| Crystal | Space group | Case | Theory | Remark | Result |
|---|---|---|---|---|---|
| BaSr2Mg | I4/mmm, tetragonal | - | ML-r2SCAN | - | optical dielectric constant (imaginary part, 633 nm) 6.1 |
| ErPdB | I4/mmm, tetragonal | - | ML-r2SCAN | - | optical dielectric constant (imaginary part, 633 nm) 14.4 |
| Sc2GeS4 | Pnma, orthorhombic | antisite Sc on the Ge sublattice, in the growth regime where the defect forms most readily | ML-r2SCAN with HSE06 band edges | further charges may be stable | E_f(q = 0, E_F = E_VBM) 1.91 eV |
| TiCoNi2Te3AsP | P2/m | - | ML-r2SCAN+rVV10 | - | largest site-resolved magnetic moment 0.80 μ_B |
| BaSr8SnSe10 | Pmn21, orthorhombic | - | ML-r2SCAN+rVV10 | - | energy of the next conduction band above the lowest one 0.10 eV |
| BaNiO3(11-20) grown on HfO2(010) [Pbca] | - | - | ML-r2SCAN+rVV10 with HSE06 band edges | - | CBO (BaNiO3 relative to HfO2) -2.98 eV |
| LaNiIn | Pnma, orthorhombic | - | ML-r2SCAN | - | plasma frequency along the direction where it is highest 2.70 eV |
| CeOs2RhB2 | Cmmm | - | ML-r2SCAN | probably metallic, and in good metals electrons carry most of the heat | theoretical minimum κ_L 1.18 W m⁻¹ K⁻¹ |
| Mg2Mn6Sb | C2/m | - | ML-r2SCAN | - | solar absorptance α_s (opaque) 42.9 % |
| K4RbUNiF11 | Cmcm | - | ML-r2SCAN+U | - | 33 component of the elastic stiffness tensor in Voigt notation 65 GPa |
| Ca8Nb3VN12 | Cc, monoclinic | (010) surface | ML-r2SCAN | - | E_SS − E_V (filled surface states) 0.297 eV |
| Ag2FeSiSe4 | Pmn21 | (100) surface | ML-r2SCAN+rVV10 | - | predicted surface gap 0.77 eV |
| CdSiB2As3P | C2, monoclinic | - | ML-r2SCAN | - | maximum k_t² 0.08 % |
| BaCa8Sb6P4Au4 | Cmc21, orthorhombic | - | ML-r2SCAN | - | refractive index (RI) 3.55 |
| BaPd2Se3 | P63mc, hexagonal | - | ML-r2SCAN+rVV10 | - | ⟨ω_ph⟩ 132 1/cm |
| NaTlCl2 | R-3m, rhombohedral | - | ML-r2SCAN+rVV10 shifted to the HSE06 gap | - | refractive index perpendicular to the c axis at 589 nm 1.94 |